Estimates for ideal, clean interfaces

Fm-3m Pt(100) on P63/mmc MoTe2(0001) / estimated r²SCAN+rVV10 (remark: this method failed a lab check: work of separation) / interfacial work of separation 1.69 J/m²
Im-3m W(100) on R-3 Mo3Te4(10-11) / estimated r²SCAN+rVV10 / interfacial work of separation 2.63 J/m²
I4/mmm Sr3Ti2O7(001) on Fm-3m GeTe(100) / estimated r²SCAN+rVV10 / interfacial work of separation 0.67 J/m²
Fm-3m TmN(100) on P-3m1 CaMg2Bi2(0001) / estimated r²SCAN+rVV10 / interfacial work of separation 0.97 J/m²
hcp Os (0001) on an orthorhombic P (010) substrate / estimated r²SCAN+rVV10 (remark: this method failed a lab check: work of separation) / interfacial work of separation 2.31 J/m²
Im-3m V(110) on C2/m TaTe2(20-1) / estimated r²SCAN+rVV10 / interfacial work of separation 1.97 J/m²
β-W (110) on a cubic TiW (110) [bcc (110)] substrate / estimated r²SCAN+rVV10 / interfacial work of separation 5.5 J/m²
fcc Co (111) on a cubic BAs (111)B substrate / estimated r²SCAN+rVV10 (remark: this method failed a lab check: work of separation) / interfacial work of separation 2.7 J/m²